Estimates, from a fitted model

For each compound: ML-estimated static dielectric constant; ML-estimated volume per atom V₀ [Å³]; ML-estimated formation enthalpy [eV/atom]; ML-estimated incompressibility [gigapascals]; ML-estimated linear expansion coefficient [10⁻⁶ K⁻¹]
Sr$_{1.14}$Ba$_{0.86}$CaB$_{2}$O$_{6}$ = 10.3 13.3 -3.17 81 11.9
LaOPrS$_{2}$ = 24.2 22 -2.94 85 12.1
NaP3O8 = 5.5 12.8 -2.41 35.3 19.9
K$_{2}$O$_{2}$Zn = 8.8 17.8 -1.60 48.4 21.2
CaW$_{0.89}$Mo$_{0.11}$O$_{4}$ = 10.8 13.0 -2.77 83 13.0
GdNb$_{2}$O$_{7}$Rb = 47.4 14.6 -3.06 90 10.4
PbSn$_{0.86}$Ti$_{0.14}$O$_{3}$ = 96 13.9 -1.73 108 8.5
B$_{4}$Ga$_{3}$LaO$_{12}$ (#155) = 12.6 9.9 -2.71 168 7.7